formula & space group & method & unscreened intraband plasma energy [eV] \\
\hline
ThRh2Si2 & I4/mmm & ML-r2SCAN & 4.06 \\
Ge2Bi3 & P6_3/mmc & ML-r2SCAN & 5.68 \\
VRh2Pt8 & C2/m & ML-r2SCAN & 4.25 \\
La8As3PSe4 & R-3m & ML-r2SCAN+rVV10 & 3.93 \\
Co3GaGe3 & F222 & ML-r2SCAN & 2.15 \\
YPdAl11 & C2/m & ML-r2SCAN & 6.02 \\
LiV2Co3Cu2 & R3 & ML-r2SCAN & 2.36 \\
Ca9Ni4Pd7Pt19 & Immm & ML-r2SCAN & 2.98 \\
La4Si2Sb & I-42d & ML-r2SCAN & 1.66 \\
Ca3Cu2Au4Zn2 & P-3m1 & ML-r2SCAN & 5.29 \\
SrAcRh5P2 & P2_1/m & ML-r2SCAN & 2.92 \\
Y2Cu7B3 & P-4m2 & ML-r2SCAN & 4.26 \\
Pt2MnCo & Fm-3m & ML-r2SCAN & 5.58 \\
Pt2GaGe2 & P6_3/mmc & ML-r2SCAN & 5.98 \\
Zr2AuSb3 & P-4m2 & ML-r2SCAN & 3.95 \\
La4AlTe3 & Pm-3m & ML-r2SCAN+rVV10 & 2.84 \\
CaCu2B2 & C2/c & ML-r2SCAN & 3.06 \\
F2Ni4Ge3P & Pm & ML-r2SCAN & 3.52 \\
La5VSb2S8 & P4/mmm & ML-r2SCAN+rVV10 & 2.81 \\
Y8Zr2Fe5Pt5 & P4/mmm & ML-r2SCAN & 2.86 \\
PtGa10Ag2 & Fmmm & ML-r2SCAN & 6.13 \\
Ag8MgNa2 & C2/m & ML-r2SCAN & 6.96 \\
Y8In4PSe3 & P3m1 & ML-r2SCAN & 2.59 \\
Mg3Ir2Al & Cmmm & ML-r2SCAN & 5.11 \\